Calculated results with some random noise added

4H-SiC in P63mc, interstitial C next to interstitial F
functional: approximate hybrid DFT (HSE06)
binding energy Eb ((C_i-F_i)′ formed from C_i^× + F_i′, energy cost of separating the pair): 0.14 eV

ZnO (zinc monoxide), complex of a F atom occupying an O lattice site and a Ga atom occupying a Zn lattice site
functional: approximate hybrid DFT (HSE06)
binding energy Eb (EF = Ev + Eg/2, energy cost of separating the pair): -0.72 eV